# Output of a DFT surrogate for materials that may not exist

With ML-r2SCAN, we obtain for the actinium chromium oxide Ac<sub>2</sub>CrO<sub>6</sub> (C2/c, monoclinic) (remark: without LO-TO splitting) a highest-frequency Γ mode without LO–TO splitting of 922 cm-1. With ML-r2SCAN+U, we obtain for Ag<sub>3</sub>Mn(PO<sub>4</sub>)<sub>2</sub> (P-1, triclinic) (remark: without LO-TO splitting) a highest-frequency Γ mode without LO–TO splitting of 1110 cm-1. With ML-PBEsol+U, we obtain for the manganese scandium oxide MnSc<sub>2</sub>O<sub>4</sub> (Fd-3m, cubic) (remark: without LO-TO splitting) a highest-frequency Γ mode without LO–TO splitting of 616 cm-1. Calculations on SrAl2GeN4 (P-1) with ML-r2SCAN (remark: without LO-TO splitting) yield a highest-frequency Γ mode without LO–TO splitting of 853 cm-1. Calculations on BaAg2GeSeS3 (Cc) with ML-r2SCAN (remark: without LO-TO splitting) yield a highest-frequency Γ mode without LO–TO splitting of 390 cm-1. Calculations on the gallium rhodium oxide Ga<sub>3</sub>Rh<sub>5</sub>O<sub>12</sub> (P4/n, tetragonal) with ML-r2SCAN (remark: without LO-TO splitting) yield a highest-frequency Γ mode without LO–TO splitting of 711 cm-1. With ML-r2SCAN, we obtain for the tantalum vanadium nitride TaV<sub>2</sub>N (C2/m, monoclinic) (remark: without LO-TO splitting) a highest-frequency Γ mode without LO–TO splitting of 657 cm-1. With ML-r2SCAN+rVV10, we obtain for CdSiS<sub>3</sub> (P2<sub>1</sub>/m, monoclinic) (remark: without LO-TO splitting) a highest-frequency Γ mode without LO–TO splitting of 601 cm-1.